Rough figures, taken from calculations and perturbed at random

formula	space group	system	method	remark	result
corundum (Al2O3)	-	C on Al's site next to Zn on Al's site	approximate HSE06	-	binding energy (positive if they attract) (Fermi level at the valence band's top) 0.11 eV
4H-SiC	-	C occupying one Si site and the Mg_Si substitutional defect on neighbouring sites	approximate HSE06	-	transition level above valence band (+1/0) 0.51 eV
wurtzite GaN	-	Fe on Ga's site next to Mg on Ga's site	approximate HSE06	-	binding energy for E_F pinned at the conduction band's bottom -0.41 eV
polar orthorhombic HfO2	Pca21	complex of one Si atom in place of a host Hf atom and Si at a site normally held by Hf at nearest-neighbour separation	approximate HSE06	the host may rearrange around Si_Hf–Si_Hf(+2)	energy lowering upon pairing, Si_Hf(+1) + Si_Hf(+1) → Si_Hf–Si_Hf(+2) 0.52 eV
monoclinic ZrO2	-	single Sr atom replacing Zr adjacent to Ge at a site normally held by Zr	approximate HSE06	-	binding energy of the complex formed via Ge_Zr(-2) + Sr_Zr(-2) → Ge_Zr–Sr_Zr(-4) -0.6 eV
2H-AlN	-	Si on the Al sublattice next to Hf substituting for Al	approximate HSE06	-	association energy for Hf_Al(-1) + Si_Al(+1) + e⁻ → Hf_Al–Si_Al(-1) 1.37 eV